Estimates, from a fitted model

# ML-estimated average atomic volume [Å³/atom]; ML-estimated modulus of rigidity [GPa]
ClF4Li is 13.95 7.9
Br2Mn4O7SeSi is 15.32 29.4
Ca3O3SbSc is 18.02 45.8
VInAu is 18.37 42.1
Mn8H2PbC2O3 is 11.45 57
Eu2H6Nb is 11.84 32.7
MnCo3C2 is 9.41 94
intermetallic SnAlPt2 is 17.32 54
lithium zinc fluoride (Li3ZnF6) is 10.39 22.8
La2OSe2 is 24.3 32.4
lead bromide (PbBr3) is 32.8 6.6
CdMo2O8Tb is 13.86 33.8
AlAs2CsO7 (space group No. 14) is 14.80 36.0
BaO6PtSrY is 14.14 64
potassium zirconium copper selenide (KZr2CuSe5) is 24.7 20.9
gadolinium platinum antimonide (GdPtSb) (space group No. 216) is 23.6 54
BaHfF6 is 14.55 25.3
Cu9Fe3O10Se2 is 12.44 27.5
MnNd2O24P6Ta2 is 13.46 46.7
NiH7Si3NO7 is 10.25 19.9
CoH4Si3N2O (space group Pbca) is 11.69 25.9
K2As3Se6 is 29.1 8.5
dysprosium manganese arsenide (Dy3MnAs5) is 21.0 41.5
F2O7Si2Sr4 is 14.51 44.8
Ba0.8Sr0.2Lu2ZnS5 is 22.3 36.2
AlCsH5O12P3 is 12.13 19.4
MgNi2Si3SnY is 16.78 57
Br4C3Cl6Ni2Y6 is 23.1 17.5
Ba2Na4O6S5W is 19.80 17.5
Sm2CrSbO7 is 12.27 87
C2H6Mg is 9.27 13.3
praseodymium ytterbium telluride (PrYbTe3) is 32.1 22.3